Within ML-r2SCAN+U and HSE06, NiY₂SiO₆ (C2/m) is found to have a static dielectric constant of 15.3.

ZrInCuBi2S6 (P1) was studied in ML-DFT (r2SCAN), where its static dielectric constant equals 44.8.

KTh₂(PO₄)₃ (potassium dithorium phosphate) (R-3c) was studied in ML-DFT (r2SCAN), where its static dielectric constant equals 9.9.

VS (vanadium(II) sulfide) (P6₃/mmc) was studied in ML-r2SCAN and HSE06, where its static dielectric constant equals 10.6.

Within ML-r2SCAN and r2SCAN+rVV10, Sn₂GeS₃ (Pmn2₁) is found to have a static dielectric constant of 36.5.

SrSc2GeS4 (I222) was studied in ML-r2SCAN and r2SCAN+rVV10, where its static dielectric constant equals 26.2.

Within ML-hybrid DFT (HSE06), Zr₃GeO₈ (I-42m) is found to have a static dielectric constant of 22.5.

Zn₂OS (P4₁2₁2) was studied in ML-DFT (r2SCAN), where its static dielectric constant equals 9.5.

Cs₃GdZr₆H₆CI₁₂ (P-1) was studied in ML-r2SCAN and r2SCAN+rVV10, where its static dielectric constant equals 10.4.

NbScSr₂O₆ (I4/m) was studied in ML-r2SCANh, where its static dielectric constant equals 40.3.

Within ML-DFT (r2SCAN), LiHg2O2Cl (P6222) is found to have a static dielectric constant of 10.7.

ThCu₂Na₂Se₄ (R3m) was studied in ML-r2SCANh, where its static dielectric constant equals 12.4.

Within ML-DFT (r2SCAN), ScTaO₄ (scandium orthotantalate) (C2/c) is found to have a static dielectric constant of 27.6.

Within ML-DFT (r2SCAN), Hf₃NiS₆ (P2₁/m) is found to have a static dielectric constant of 21.2.

Li₄BeN₆H₁₂ (Fmm2) was studied in ML-DFT (r2SCAN), where its static dielectric constant equals 5.43.

Cr₂Al₂La₄S₉O₃ (C2/m) was studied in ML-r2SCAN and r2SCAN+rVV10, where its static dielectric constant equals 18.5.

Within ML-hybrid DFT (HSE06), Rb₄MgInV₃O₁₂ (R3c) is found to have a static dielectric constant of 8.5.

Lu2Ge2O5 (C2/c) was studied in ML-r2SCANh, where its static dielectric constant equals 12.8.

Within ML-r2SCAN+U and HSE06, Co₂TlNa₇Cl₁₂ (P222₁) is found to have a static dielectric constant of 8.5.

YFeO3 (Pnma) was studied in ML-PBE0, where its static dielectric constant equals 24.6.

AgSc₃Rb₃As₅O₂ (P-4m2) was studied in ML-HSEsol, where its static dielectric constant equals 12.6.

Sr2Si3O8 (C2/m) was studied in ML-r2SCAN0, where its static dielectric constant equals 9.8.

Cu₆Li₄Sr₅S₁₀ (R3c) was studied in ML-DFT (r2SCAN), where its static dielectric constant equals 12.8.

Sr₂ZnB₂O₆ (C2/m) was studied in ML-DFT (r2SCAN), where its static dielectric constant equals 12.0.

RaAs₂TiO₈ (P-3) was studied in ML-DFT (r2SCAN), where its static dielectric constant equals 15.4.

TiSiGe₂O₈ (Pmm2) was studied in ML-r2SCANh, where its static dielectric constant equals 21.8.

ordered CaSe₀.₂₅S₀.₇₅ (P2/c) was studied in ML-r2SCAN and r2SCAN+rVV10, where its static dielectric constant equals 10.9.

Within ML-r2SCAN0, SnAu₂BaTe₄ (C222₁) is found to have a static dielectric constant of 14.6.

Zn₂V₂MnCsSi₂O₁₀ (P-1) was studied in ML-r2SCAN+U and HSE06, where its static dielectric constant equals 7.9.

Within ML-r2SCAN and HSE06, TiCa₃O₅ (P4/nmm) is found to have a static dielectric constant of 16.7.

NaLiV2O4 (Cmc21) was studied in ML-r2SCAN+U, with HSE06's ε∞, where its static dielectric constant equals 12.7.

NpBaO₄ (P2₁/c) was studied in ML-r2SCAN+U, with HSE06's ε∞, where its static dielectric constant equals 14.2.